Estimates, from a fitted model

For each compound: ML-estimated Debye temperature [kelvin]; ML-estimated modulus of compression [GPa]; ML-estimated thermal conductivity [W/(m K)]; ML-estimated volume per atom [Å³]; ML-estimated shear modulus μ [GPa]
YbRu2 intermetallic = 225 170 13.7 17.3 46.6
LaB2CRu2 = 435 190 20.2 13.0 85
Sb7Zr3 = 285 90 6.7 24 48.9
sodium vanadium copper oxide NaVCuO4 = 429 70 2.54 11.9 35.0
Pb0.1Sn0.92Se0.08Te0.9 = 191 39 1.23 32 20.5
Ti0.4Zr4.6Sn3 intermetallic = 301 110 6.1 22 60
CeAl6 intermetallic = 407 80 28.6 19.8 48.0
Y(GaRh)2 = 250 130 23.4 17.6 35.8
LuTe2B2C = 251 51 7.6 18.6 35.1
GeNiZr = 444 160 6.7 15.6 87
ZnNi2Sb2O = 283 110 19.7 16.2 41.3
barium cadmium nickel phosphide Ba5Cd2Ni2P6 = 250 47 3.40 26 28.5
copper tin sulfide Cu8SnS6 = 269 72 0.96 16.8 26.0
lithium lanthanum ruthenium germanide LiLa2Ru2Ge4 = 276 90 4.31 19.4 47.8
zirconium palladium silicide Zr2Pd0.35Si0.65 = 343 120 13.8 19.8 66
CeNi2Bi intermetallic = 205 90 5.1 19.4 33.8
NdRh2As2 = 304 130 14.3 17.7 57
Ce0.95Nd0.05O [Fm-3m] = 371 130 10.6 16.4 68
ZrScNbCrIn = 274 100 5.1 19.6 47.3
Bi4Ce3Cl3 = 182 51 3.16 29 24.0
Sr0.92Ni4Sb4.57Sn7.43 = 265 80 15.6 23 41.8
potassium tantalum oxide K4Ta11O30 = 366 110 2.85 13.7 63
Li3Cd2SbO6 [C2/m] = 420 100 2.72 10.8 48.5
strontium tin antimonide SrSnSb = 194 37 10.3 33 19.8
niobium osmium arsenide NbOs4As12 = 370 160 4.04 17.4 93
Ga2Pt2Sr intermetallic = 211 100 31.9 19.7 33.6
Ga2Pd6Au intermetallic [Pa-3] = 284 170 36.5 14.7 55
AlFeNiV intermetallic [F-43m] = 466 180 8.5 12.2 84
cobalt molybdenum tungsten oxide CoMoWO6 [P2_12_12] = 425 160 3.72 11.0 65
InPt4Sr = 232 150 14.4 18.8 58
Hg4P6Pt7 = 219 130 12.0 17.6 43.0
barium oxide BaO3 = 291 60 1.58 15.6 25.0